Surrogate-model predictions

Formula; Space group; Case; Theory; Remark; Result
ZrSiO4; I41/amd; Fe-on-Si substitution paired with Si at a site normally held by O at nearest-neighbour distance; ML-estimated HSE06; shallow levels aren't counted; transition level above valence band (+2/+1) 3.24 eV
wurtzite ZnO; -; Ga_Zn-Sn_Zn pair; estimated HSE06; shallow levels aren't counted; energy of the +3/+2 transition above the valence band top 1.96 eV
diamond; -; substitutional Sn on the C site directly beside Pd substituting for C; ML-predicted HSE06; shallow levels aren't counted; transition level for 0/-1 relative to the VBM 3.16 eV
W; Im-3m; scandium migration by the vacancy mechanism, bcc, on W's site, paired with a vacancy of W; surrogate r2SCAN; -; hopping barrier for long-range diffusion 1.97 eV
polar orthorhombic HfO2; -; substitutional W on the Hf sublattice next to a Ni interstitial; ML-estimated HSE06; -; stabilization energy of the pair in W_Hf(-2) + Ni_i(0) → W_Hf–Ni_i(-2) 1.11 eV
monoclinic ZrO2; -; vanadium diffusing interstitially, q=+2; ML-estimated DFT-r2SCAN; -; migration barrier 2.68 eV
tetragonal rutile SnO2; -; Ca on Sn's site next to Nb on Sn's site; ML-HSE06; shallow levels aren't counted; (0/-1) level measured from the valence band maximum 0.85 eV
zinc-blende GaAs; -; Se substituting for As paired with substitutional Si on the As site at nearest-neighbour distance; surrogate HSE06; -; binding energy for Se_As(+1) + Si_As(-1) → Se_As–Si_As(0) 0.28 eV
beta-Si3N4; P63/m; Be_Si-Na_i pair; surrogate HSE06; shallow levels aren't counted; E(0/-1) − E_VBM 0.76 eV
orthorhombic Si2N2O; -; As on Si's site next to a vacancy of O; surrogate HSE06; -; binding energy, neutral complex from neutral partners 2.2 eV
bixbyite In2O3; Ia-3; C_O-Cl_O pair; ML-HSE06; shallow levels aren't counted; transition level for +3/+1 relative to the VBM 2.39 eV
4H-SiC; -; nearest-neighbor pair of interstitial nickel and interstitial iron; estimated HSE06; -; complex binding energy for total charge 0 0.62 eV
Si-I; -; Na atom at an interstitial site beside N substituting for Si; ML-predicted HSE06; -; binding energy of the complex formed via N_Si(-1) + Na_i(+1) → N_Si–Na_i(0) 1.16 eV
zinc-blende GaP; F-43m; Ge on Ga's site next to interstitial Ni; estimated HSE06; shallow levels aren't counted; +2/+1 thermodynamic level (from VBM) 0.06 eV
GeO2; P3121; interstitially diffusing Sb in the +1 charge state, α-quartz; estimated HSE06; -; activation energy for migration 0.84 eV
YF3; -; mobile interstitial Co with charge +3, orthorhombic; surrogate HSE06; -; migration barrier 1.89 eV
La2O3; -; Lu on La moving with a neighbouring V_La carrying total charge -3, hexagonal; ML-predicted r2SCAN; -; migration enthalpy 1.97 eV
alpha-quartz SiO2; P3221; C_O-C_i pair; estimated HSE06; -; binding energy of the pair in charge state 0 4.28 eV
tungstenite (WS2); P63/mmc; W vacancy paired with the Al_W substitutional defect at nearest-neighbour distance; ML-estimated HSE06; shallow levels aren't counted; thermodynamic -2/-3 level above the valence band 0.86 eV
InGaZnO4; P2/m; nearest-neighbor pair of an extra, interstitial nitrogen atom and substitutional selenium on the oxygen sublattice, an ordered alloy; ML-estimated HSE06; -; E_B (neutral) -0.21 eV
α-Al2O3; -; As at an O site paired with Zn substituting for Al; ML-estimated HSE06; shallow levels aren't counted; +2/+1 thermodynamic level (from VBM) 2.19 eV
2H-AlN; -; Na_Al-Sb_Al pair; estimated HSE06; -; energy gain upon Na_Al(0) + Sb_Al(+2) → Na_Al–Sb_Al(+2) 0.56 eV
zinc-blende SiGe; F-43m; As_Si-Sc_Si pair, an ordered alloy; ML-HSE06; -; binding energy (positive if they attract) (As_Si(+1) + Sc_Si(-1) → As_Si–Sc_Si(0)) 0.31 eV
rutile TiO2; -; Be_Ti-Li_Ti complex; estimated HSE06; -; equilibrium binding energy at the host's own trapped hole's level 0.87 eV